Machine-learning estimates for real and hypothetical materials (not simulated directly).

Formula, Symmetry, System, Method, Remark, Result
Sr2Ca3ZnSbO8, P4mm, (110) surface, ML-DFT-r2SCAN, -, γ_surf 0.68 J m-2
Ag2O9Pt2Ti2, "P-3c1, #165", -, ML-DFT-HSE06, -, predicted electronic band gap 2.82 eV
amorphous Zr36La33Al31 oxynitride with 55% N, -, -, ML-DFT-r2SCAN, a learned potential made the glass, dielectric constant κ (static) 23.0
Cs2KCo2HF4, P-1, -, ML-DFT-r2SCAN, -, ΔHf -1.94 eV atom⁻¹
VN (100)/1L-MoSi2N4, -, -, ML-r2SCAN+rVV10 with HSE06 band edges, this method failed a lab check, Schottky barrier to the conduction band 0.17 eV
BaK2O6Sn2, "C2/m, #12", -, ML-DFT-r2SCAN, -, effective mass of holes 4.0 m₀
SrSc2O4, Pnma, Al on Sc's site, ML-r2SCAN with HSE06 band edges, further charges may be stable, E(0/1-) - E_VBM 5.18 eV
Hf2Cu on Si(110), -, -, ML-r2SCAN with HSE06 band edges, this method failed a lab check, Schottky barrier to the conduction band 0.33 eV
C5H6ClCrNO3, "Cc, #9", -, ML-r2SCAN+rVV10, -, predicted electronic band gap 3.10 eV
B2MgO6Sn (10-14), "R-3, #148", -, an ML model of the study of adsorption in HSE06 (starting from r2SCAN's structures), -, HSE06 ΔE_ads(O) 3.53 eV
Fe2MgHfO6, R-3, "(2-1-13) surface, from the bulk band edges", ML-DFT-r2SCAN, -, ionisation energy 6.90 eV
Mo in Ru at 750 K, -, -, ML-DFT-r2SCAN, -, Gibbs energy of GB segregation -0.15 eV